# Neural-network predictions for real and hypothetical materials (not first-principles results)

When AlRu48W15 (Fmm2) is calculated with ML-DFT-r2SCAN, the Drude plasma energy ħΩ_p is 3.81 eV.
When AlCr16Pd7Ru8 (I4/mmm) is calculated with ML-DFT-r2SCAN, the Drude plasma energy ħΩ_p is 2.70 eV.
We ran ML-DFT-r2SCAN on Ir2Mg6Rh24Ru3 (Pmn21) and found that its Drude plasma energy ħΩ_p is 3.51 eV.
When Ge5Si2Sn4 (P2/m) is calculated with ML-DFT-r2SCAN, the Drude plasma energy ħΩ_p is 2.18 eV.
We ran ML-DFT-r2SCAN on P2Rh5TaZn2 (P4/mbm) and found that its Drude plasma energy ħΩ_p is 3.45 eV.
We ran ML-DFT-r2SCAN on C2CuZn3 (Pmn21) and found that its Drude plasma energy ħΩ_p is 5.31 eV.
We ran ML-DFT-r2SCAN on Mg7Pd (R-3m) and found that its Drude plasma energy ħΩ_p is 6.36 eV.
We ran ML-DFT-r2SCAN on Zr8Cr7Pt7Au (P6/mmm) and found that its Drude plasma energy ħΩ_p is 1.99 eV.
We ran ML-DFT-r2SCAN on CaPd4Ga6 (P-6m2) and found that its Drude plasma energy ħΩ_p is 5.41 eV.
We ran ML-DFT-r2SCAN on Dy3NiSnAs2Pd8 (Cm) and found that its Drude plasma energy ħΩ_p is 2.65 eV.
We ran ML-DFT-r2SCAN on La2Mn2Sn (C2/c) and found that its Drude plasma energy ħΩ_p is 1.43 eV.
We ran ML-r2SCAN+rVV10 on CuBi3 (Im-3) and found that its Drude plasma energy ħΩ_p is 4.58 eV.